Machine-learned estimates follow: all values approximate what the named method would give, and none is a calculation or measurement. Some random noise has been added.

Based on ML-HSE06, the overall cluster binding energy (all species neutral, positive when more stable than the fully separated parts) for a single Zn3BeV defect in diamond cubic Si is estimated at 6.49 eV.
For the association energy for neutral pair from neutral constituents (positive if bound) for Be at a substitutional site neighboring Ti at a substitutional site (Be_Si–Ti_Si) in diamond cubic Si, the ML-HSE06 value is 1.27 eV.
We report the ML-HSE06 binding energy of the complex for neutral defects (positive means attraction) for interstitial Ru neighboring Ge-site Co in zinc blende Si0.5Ge0.5 (F-43m, no. 216, ordered alloy phase) as 1.6 eV.
The ML-HSE06 functional places the binding energy of the complex (neutral defects, positive means attraction) for a Ru–O defect pair (Ru_i–O_Ge) in zinc-blende Si0.5Ge0.5 (alloy with ordered site occupancy) at 2.07 eV.
The pairing energy for neutral pair from neutral constituents (positive means attraction) that ML-HSE06 assigns to a nearest-neighbor Ru_Ge–W_i pair in germanium is 1.95 eV.
The E_b (neutral pair from neutral constituents, isolated defects minus complex) for Ga on Ge's site next to interstitial Cr in diamond-cubic Ge (Fd-3m), according to ML-HSE06, is 1.4 eV.
Within the ML-HSE06 approximation, the total vacancy-dopant binding energy for a vacancy whose nearest neighbours include one Al and three Sb in Ge (remark: all defects neutral) takes the value 5.1 eV.
For Cd on Ge's site next to interstitial Hf in zinc-blende SiGe (F-43m, an ordered alloy), ML-HSE06 gives the binding energy Eb (neutral pair from neutral constituents, positive = bound) as 2.2 eV.
ML-HSE06 | a nearest-neighbor Mg_Si–Pt_i pair in zinc-blende SiGe (F-43m, an ordered alloy) | association energy (neutral pair from neutral constituents, positive = bound) | 1.6 eV
The ML-HSE06 number for the trap binding energy (last interstitial only, all species neutral, positive if trapped) of the O_i defect added to the vacancy-centred N3V cluster in diamond cubic Si (Fd-3m) is 1.3 eV.
For Sb on Ge's site next to interstitial B in diamond-cubic Ge (Fd-3m), the binding energy Eb (neutral defects, positive = bound) expected from ML-HSE06 is 0.6 eV.
